# Learned estimates of DFT results for real and hypothetical materials (not simulated directly)

Q: What does ML-r2SCAN meta-GGA give for Y5C (space group P63/mmc)?
A: The plasma frequency is 1.7 eV.

Q: What does ML-r2SCAN meta-GGA give for AcSnGe (space group Cmmm)?
A: The plasma frequency is 4.1 eV.